Estimated by a model fitted to DFT

ML-estimated HSE06 run on cubic Y2O3 (Ia-3), Ag_Y substitutional defect with Ca substituting for Y as its nearest neighbour finished: binding energy (positive if they attract) (Ag_Y(+1) + Ca_Y(0) → Ag_Y–Ca_Y(+1)) = 0.78 eV
ML-estimated HSE06 run on cubic InP (F-43m), Cu substituting for In and Nb occupying one In site on neighbouring sites finished: fixed-charge binding energy (q = +1) = 0.72 eV
ML-HSE06 run on bixbyite In2O3 (Ia-3), iodine at an oxygen site paired with a nitrogen atom occupying an oxygen site finished: charge-conserving binding energy for I_O(+1) + N_O(-1) → I_O–N_O(0) = 0.69 eV
surrogate HSE06 run on α-GaN, Hf substituting for Ga next to Ti at a Ga site finished: binding energy (positive if they attract) (Hf_Ga(+1) + Ti_Ga(+1) → Hf_Ga–Ti_Ga(+2)) = -0.35 eV